- tetragonal NaSc₆Bi₃ (space group P4mm, No. 99): ML-r2SCAN+rVV10 G-modulus 31.2 GPa
- orthorhombic Th₃Sc₂AlPd₃Ru₂ (space group Cmmm, No. 65): ML-DFT-PBEsol G-modulus 35.1 GPa
- orthorhombic Y₃HfAs₄ (space group Cmmm, No. 65): ML-DFT-r2SCAN G-modulus 64 GPa
- MgNi2(BO3)2 (space group Pnnm): ML-r2SCAN+U+rVV10 G-modulus 86 GPa
- orthorhombic SrLaCuN₂ (space group Cmce, No. 64): ML-DFT-r2SCAN G-modulus 43.6 GPa
- PtSO4·H2O (space group C2/c): ML-r2SCAN+U G-modulus 20.4 GPa
- tetragonal LaPdZn₃ (space group P4/nmm, No. 129): ML-DFT-r2SCAN G-modulus 18.3 GPa
- BaCu2Ga (space group R-3m): ML-DFT-r2SCAN G-modulus 22.5 GPa